Surrogate-model predictions for real and hypothetical materials.

NaAgCaO2 in C2/m
functional: ML-r²SCAN+rVV10
formation energy: -1.75 eV per atom